Surrogate-model predictions

According to ML-estimated hybrid DFT (HSE06), substitutional Be on the C site adjacent to Li at an interstitial site in 4H-SiC has an association energy for (Be_{C}–Li_{i}) (q = 0) from Be_{C} (q = -1) + Li_{i} (q = +1) (energy cost of separating the pair) of 1.42 eV.